Surrogate-model predictions

* Pm-3m RuAl(111) on Pm-3n W(100): ML-r2SCAN+rVV10 separation work 6.1 J/m²
* GdSb(100)/TiB2(10-12) stack: ML-r2SCAN+rVV10 separation work 2.46 J/m²
* TiSe(10-10)/HoN(100) stack: ML-r2SCAN+rVV10 (remark: this method failed a lab check: work of separation) separation work 1.18 J/m²
* TbHg(111)/ScAl3(111) stack: ML-r2SCAN+rVV10 separation work 2.13 J/m²
* V3S(100)/Ag2O(100) stack: ML-r2SCAN+rVV10 (remark: this method failed a lab check: work of separation) separation work 4.43 J/m²
* DyH2(110)/Rh2O3(010) stack: ML-r2SCAN+rVV10 (remark: this method failed a lab check: work of separation) separation work 3.98 J/m²
* Cu2CdSnTe4(001)/InI(001) stack: ML-r2SCAN+rVV10 separation work 0.3 J/m²
* Fm-3m Al(111) on Pm-3m SrTl(111): ML-r2SCAN+rVV10 separation work 1.37 J/m²